a-Hf$_{2}$Y$_{2}$O$_{7}$/Ge heterojunction
functional: ML-r2SCAN with hybrid band edges
remark: a learned potential made the glass; this method failed a lab check
CBO (Hf$_{2}$Y$_{2}$O$_{7}$ − Ge): 2.7 eV

amorphous Y2Hf2O7 on InGaAs2
functional: ML-r2SCAN with hybrid band edges
remark: a learned potential made the glass; this method failed a lab check
CBO (Y$_{2}$Hf$_{2}$O$_{7}$ − InGaAs$_{2}$): 2.8 eV

a-Zr$_{0.6}$Al$_{0.4}$O$_{0.72}$N$_{0.72}$/4H-SiC heterojunction
functional: ML-r2SCAN with hybrid band edges
remark: a learned potential made the glass; this method failed a lab check
CBO (Zr$_{0.6}$Al$_{0.4}$O$_{0.72}$N$_{0.72}$ − 4H-SiC): -0.2 eV

a-Ho$_{0.5}$Sr$_{0.5}$O$_{1.07}$N$_{0.12}$/WSe$_{2}$ monolayer heterojunction
functional: ML-r2SCAN with hybrid band edges
remark: a learned potential made the glass; this method failed a lab check; 4f levels left out
CBO (Ho$_{0.5}$Sr$_{0.5}$O$_{1.07}$N$_{0.12}$ − WSe$_{2}$): 2.4 eV

a-Y$_{0.6}$B$_{0.4}$O$_{1.29}$N$_{0.14}$/GaN heterojunction
functional: ML-r2SCAN with hybrid band edges
remark: a learned potential made the glass; this method failed a lab check
CBO (Y$_{0.6}$B$_{0.4}$O$_{1.29}$N$_{0.14}$ − GaN): 2.2 eV

a-Y$_{0.9}$Si$_{0.1}$O$_{1.55}$/GaN heterojunction
functional: ML-r2SCAN with hybrid band edges
remark: a learned potential made the glass; this method failed a lab check
CBO (Y$_{0.9}$Si$_{0.1}$O$_{1.55}$ − GaN): 1.7 eV

amorphous Sc2Ti2O7 on InAlAs2
functional: ML-r2SCAN with hybrid band edges
remark: a learned potential made the glass; this method failed a lab check
CBO (Sc$_{2}$Ti$_{2}$O$_{7}$ − InAlAs$_{2}$): 0.8 eV

a-Lu$_{2}$O$_{3}$/InGaAs$_{2}$ heterojunction
functional: ML-r2SCAN with hybrid band edges
remark: a learned potential made the glass; this method failed a lab check
CBO (Lu$_{2}$O$_{3}$ − InGaAs$_{2}$): 2.5 eV

a-Ti$_{0.9}$Si$_{0.1}$O$_{1.22}$N$_{0.52}$/4H-SiC heterojunction
functional: ML-r2SCAN with hybrid band edges
remark: a learned potential made the glass; this method failed a lab check
CBO (Ti$_{0.9}$Si$_{0.1}$O$_{1.22}$N$_{0.52}$ − 4H-SiC): -0.7 eV

a-Al$_{0.8}$Ti$_{0.2}$O$_{1.6}$/InGaAs$_{2}$ heterojunction
functional: ML-r2SCAN with hybrid band edges
remark: a learned potential made the glass; this method failed a lab check
CBO (Al$_{0.8}$Ti$_{0.2}$O$_{1.6}$ − InGaAs$_{2}$): 2.5 eV

a-Y$_{2}$O$_{3}$/InAs heterojunction
functional: ML-r2SCAN with hybrid band edges
remark: a learned potential made the glass; this method failed a lab check
CBO (Y$_{2}$O$_{3}$ − InAs): 3.1 eV

a-Sr$_{0.8}$Al$_{0.2}$O$_{1.1}$/Si heterojunction
functional: ML-r2SCAN with hybrid band edges
remark: a learned potential made the glass; this method failed a lab check
CBO (Sr$_{0.8}$Al$_{0.2}$O$_{1.1}$ − Si): 1.2 eV

amorphous SrSiO3 on GaN
functional: ML-r2SCAN with hybrid band edges
remark: a learned potential made the glass; this method failed a lab check
CBO (SrSiO$_{3}$ − GaN): 2.6 eV

a-Sr$_{0.6}$Zr$_{0.4}$O$_{1.02}$P$_{0.25}$/MoS$_{2}$ monolayer heterojunction
functional: ML-r2SCAN with hybrid band edges
remark: a learned potential made the glass; this method failed a lab check
CBO (Sr$_{0.6}$Zr$_{0.4}$O$_{1.02}$P$_{0.25}$ − MoS$_{2}$): 2.8 eV

a-Ti$_{0.6}$Sc$_{0.4}$O$_{1.8}$/GaAs heterojunction
functional: ML-r2SCAN with hybrid band edges
remark: a learned potential made the glass; this method failed a lab check
CBO (Ti$_{0.6}$Sc$_{0.4}$O$_{1.8}$ − GaAs): 0.9 eV

a-Hf$_{0.6}$B$_{0.4}$O$_{1.8}$/4H-SiC heterojunction
functional: ML-r2SCAN with hybrid band edges
remark: a learned potential made the glass; this method failed a lab check
CBO (Hf$_{0.6}$B$_{0.4}$O$_{1.8}$ − 4H-SiC): 1.4 eV

a-B$_{0.5}$Zr$_{0.5}$O$_{1.07}$N$_{0.46}$/WS$_{2}$ monolayer heterojunction
functional: ML-r2SCAN with hybrid band edges
remark: a learned potential made the glass; this method failed a lab check
CBO (B$_{0.5}$Zr$_{0.5}$O$_{1.07}$N$_{0.46}$ − WS$_{2}$): 1.3 eV

a-Zr$_{0.8}$Si$_{0.2}$O$_{2}$/Si$_{3}$Ge heterojunction
functional: ML-r2SCAN with hybrid band edges
remark: a learned potential made the glass; this method failed a lab check
CBO (Zr$_{0.8}$Si$_{0.2}$O$_{2}$ − Si$_{3}$Ge): 1.6 eV

a-Zn$_{0.7}$La$_{0.3}$O$_{0.84}$N$_{0.21}$/SiGe$_{3}$ heterojunction
functional: ML-r2SCAN with hybrid band edges
remark: a learned potential made the glass; this method failed a lab check
CBO (Zn$_{0.7}$La$_{0.3}$O$_{0.84}$N$_{0.21}$ − SiGe$_{3}$): 0.7 eV

a-Mg$_{0.8}$La$_{0.2}$O$_{1.1}$/4H-SiC heterojunction
functional: ML-r2SCAN with hybrid band edges
remark: a learned potential made the glass; this method failed a lab check
CBO (Mg$_{0.8}$La$_{0.2}$O$_{1.1}$ − 4H-SiC): 0.0 eV

a-Al$_{0.6}$Sc$_{0.4}$O$_{1.5}$/WS$_{2}$ monolayer heterojunction
functional: ML-r2SCAN with hybrid band edges
remark: a learned potential made the glass; this method failed a lab check
CBO (Al$_{0.6}$Sc$_{0.4}$O$_{1.5}$ − WS$_{2}$): 2.2 eV

a-Dy$_{0.8}$Hf$_{0.2}$O$_{1.6}$/4H-SiC heterojunction
functional: ML-r2SCAN with hybrid band edges
remark: a learned potential made the glass; this method failed a lab check; 4f levels left out
CBO (Dy$_{0.8}$Hf$_{0.2}$O$_{1.6}$ − 4H-SiC): 0.0 eV

amorphous Ga0.6Er0.4O1.5 on GaN
functional: ML-r2SCAN with hybrid band edges
remark: a learned potential made the glass; this method failed a lab check; 4f levels left out
CBO (Ga$_{0.6}$Er$_{0.4}$O$_{1.5}$ − GaN): 0.8 eV

a-Ti$_{0.6}$In$_{0.4}$O$_{1.4}$/GaN heterojunction
functional: ML-r2SCAN with hybrid band edges
remark: a learned potential made the glass; this method failed a lab check
CBO (Ti$_{0.6}$In$_{0.4}$O$_{1.4}$ − GaN): 0.2 eV

a-Si$_{0.8}$P$_{0.2}$O$_{2.1}$/3C-SiC heterojunction
functional: ML-r2SCAN with hybrid band edges
remark: a learned potential made the glass; this method failed a lab check
CBO (Si$_{0.8}$P$_{0.2}$O$_{2.1}$ − 3C-SiC): 3.8 eV

a-Hf$_{0.8}$Ge$_{0.2}$O$_{1.2}$/SiGe heterojunction
functional: ML-r2SCAN with hybrid band edges
remark: a learned potential made the glass; this method failed a lab check
CBO (Hf$_{0.8}$Ge$_{0.2}$O$_{1.2}$ − SiGe): 1.8 eV

a-Al$_{0.7}$Sr$_{0.3}$O$_{1.35}$/MoSe$_{2}$ monolayer heterojunction
functional: ML-r2SCAN with hybrid band edges
remark: a learned potential made the glass; this method failed a lab check
CBO (Al$_{0.7}$Sr$_{0.3}$O$_{1.35}$ − MoSe$_{2}$): 2.7 eV

a-Pr$_{0.7}$Ga$_{0.3}$O$_{1.5}$/InAlAs$_{2}$ heterojunction
functional: ML-r2SCAN with hybrid band edges
remark: a learned potential made the glass; this method failed a lab check; 4f levels left out
CBO (Pr$_{0.7}$Ga$_{0.3}$O$_{1.5}$ − InAlAs$_{2}$): 1.5 eV

amorphous Mg0.9Hf0.1O1.1 on 4H-SiC
functional: ML-r2SCAN with hybrid band edges
remark: a learned potential made the glass; this method failed a lab check
CBO (Mg$_{0.9}$Hf$_{0.1}$O$_{1.1}$ − 4H-SiC): 0.0 eV

a-Ho$_{0.8}$Zr$_{0.2}$Se$_{1.37}$N$_{0.15}$/GaN heterojunction
functional: ML-r2SCAN with hybrid band edges
remark: a learned potential made the glass; this method failed a lab check; 4f levels left out
CBO (Ho$_{0.8}$Zr$_{0.2}$Se$_{1.37}$N$_{0.15}$ − GaN): 0.9 eV

a-Lu$_{0.7}$Nb$_{0.3}$O$_{1.8}$/GaN heterojunction
functional: ML-r2SCAN with hybrid band edges
remark: a learned potential made the glass; this method failed a lab check
CBO (Lu$_{0.7}$Nb$_{0.3}$O$_{1.8}$ − GaN): 1.2 eV

a-La$_{0.7}$Er$_{0.3}$O$_{1.5}$/4H-SiC heterojunction
functional: ML-r2SCAN with hybrid band edges
remark: a learned potential made the glass; this method failed a lab check; 4f levels left out
CBO (La$_{0.7}$Er$_{0.3}$O$_{1.5}$ − 4H-SiC): 0.0 eV